Surrogate-model predictions

monoclinic HfO2 [P21/c], La on the Hf site next to an O atom at an interstitial site | ML-predicted HSE06 (remark: shallow levels aren't counted) | E(0/-1) − E_VBM 1.26 eV
4H-SiC, complex formed by an iron interstitial defect and vanadium incorporated on the silicon sublattice | estimated HSE06 | binding energy (positive means attraction) for vanadium_{Si} (q = 0) + Fe_{i} (q = +1) -> (vanadium_{Si}–Fe_{i}) (q = +1) 0.96 eV
wurtzite GaN [P63mc], Ta on Ga's site next to a vacancy of Ga | ML-predicted HSE06 (remark: shallow levels aren't counted) | thermodynamic charge transition level (+2/+1) from the valence band 0.34 eV